Properties predicted by machine learning for materials that may not exist (not calculations).

dinickel boride on top of InGaAs2 (110); ML-r²SCAN with HSE06 band edges (remark: this method failed a lab check); electron barrier: -0.13 eV
TaRh3 on top of zinc oxide (0001); ML-r²SCAN with HSE06 band edges (remark: this method failed a lab check); electron barrier: -0.32 eV
Pt3Pb on top of silicon (001), with Ga segregation; ML-r²SCAN with HSE06 band edges (remark: this method failed a lab check); electron barrier: 0.67 eV
nickel diarsenide on top of c-BN (110); ML-r²SCAN with HSE06 band edges (remark: this method failed a lab check); electron barrier: 2.81 eV
VPt2 on top of β-Ga2O3 (-201); ML-r²SCAN with HSE06 band edges (remark: this method failed a lab check); electron barrier: 0.22 eV
PdBi2 on top of diamond (001); ML-r²SCAN with HSE06 band edges (remark: this method failed a lab check); electron barrier: 4.33 eV
divanadium hydride on top of cadmium telluride (110); ML-r²SCAN with HSE06 band edges (remark: this method failed a lab check); electron barrier: -0.05 eV
Hf5Si3 on top of gallium nitride (0001); ML-r²SCAN with HSE06 band edges (remark: this method failed a lab check); electron barrier: 0.33 eV